Machine-learning estimates for known or invented materials:

We ran ML-r2SCAN+rVV10 on the single-layer WS2/Rh(111) interface and found that its W_ad (unrelaxed) is 1.45 J/m^2.